Surrogate-model predictions

Crystal	Theory	Work of separation (WoS) [J/m²]
Fm-3m ZrB12(100) on P63/mmc Tc(0001)	ML-estimated r2SCAN+rVV10	4.5